Estimates, from a fitted model

For each compound: ML-estimated band gap E_g [electron volts]; ML-estimated formation enthalpy [eV/atom]; ML-estimated bulk modulus K [gigapascals]; ML-estimated Young's modulus [GPa]; ML-estimated Debye temperature [K]
In1.7Ga0.3HgSe4 is 1.48 -0.55 35 43.9 180
ZnSe0.9O0.1 is 2.36 -0.90 69 78 280
cesium aluminum indium selenide CsAl₀.₁In₀.₉Se₂ is 2.63 -1.12 18 21.7 130
cesium hafnium tungsten oxide CsHf₀.₄₂W₁.₅₈O₆ is 3.52 -2.52 72 95 280
potassium aluminum gallium hydride KAl₀.₅Ga₀.₅H₄ is 5.38 -0.24 13 20.1 280
rubidium niobium cobalt selenide RbNbCo₂Se₆ is 0.89 -0.74 24 34.9 170
As₀.₃P₀.₇ is 0.18 -0.03 29 55 270
lutetium terbium vanadium oxide Lu₀.₄₅Tb₀.₅₅VO₄ is 3.56 -3.16 130 139 410
CsSc(SO₃)₂ is 5.46 -2.23 31 47.6 300
La0.2Ir0.8Se2 is 0.77 -0.67 120 140 270
Si₀.₈Sn₀.₂Se₂ is 2.10 -0.52 18 25.3 170
AlTa(TeO₄)₂ is 4.10 -2.16 60 111 350
aluminum gallium arsenide Al₀.₉₇Ga₀.₀₃As is 2.24 -0.58 74 104 390
Ge₀.₉₉P₀.₀₁ is 0.72 -0.01 72 110 350
Sr3Ga2Si3S12 is 3.78 -1.42 47 61 310
Sm₂SiO₅ (C2/c) is 6.11 -3.68 110 150 420